- Sr-Y-O glass (cation ratio Sr:Y = 63:37): ML-r²SCAN (remark: a learned potential made the glass) predicted band gap Eg including band-tail states 3.20 eV
- Ge-S-As-Ga glass (27 at.% S, 23 at.% As and 14 at.% Ga, balance Ge): ML-r2SCAN+D3 (remark: a learned potential made the glass) predicted band gap (tail states excluded) 1.45 eV
- amorphous Al oxynitride with 40% N: ML-r²SCAN (remark: a learned potential made the glass) predicted band gap Eg including band-tail states 2.87 eV
- amorphous Si58Al23Ta19 oxynitride with 29% N: ML-HSE06 (remark: a learned potential made the glass) predicted band gap Eg including band-tail states 3.65 eV
- Te-Sb glass (32 at.% Sb, balance Te): ML-r2SCAN+D3 (remark: a learned potential made the glass) predicted band gap (tail states excluded) 0.88 eV
- amorphous Si92Sr8 oxynitride with 8% N: ML-HSE06 (remark: a learned potential made the glass) predicted band gap Eg including band-tail states 4.92 eV
- Si-Sr-O glass (cation ratio Si:Sr = 88:12): ML-r²SCAN (remark: a learned potential made the glass) predicted band gap Eg including band-tail states 4.45 eV
- Al-Si-O glass (cation ratio Al:Si = 63:37): ML-HSE06 (remark: a learned potential made the glass) predicted band gap Eg including band-tail states 5.58 eV
- S-Te-Ge-Si-Sb glass (29 at.% Te, 20 at.% Ge, 10 at.% Si and 9 at.% Sb, balance S): ML-HSE06 (remark: a learned potential made the glass) predicted band gap (tail states excluded) 1.86 eV
- Al20.8Si20O35.6N23.7 glass: ML-r²SCAN (remark: a learned potential made the glass) predicted band gap Eg including band-tail states 3.37 eV
- Se-Ge-Ga glass (25 at.% Ge and 17 at.% Ga, balance Se): ML-HSE06 (remark: a learned potential made the glass) predicted band gap (tail states excluded) 2.19 eV
- amorphous Se47Mg45Ta8 oxide: ML-HSE06 (remark: a learned potential made the glass) predicted band gap Eg including band-tail states 4.60 eV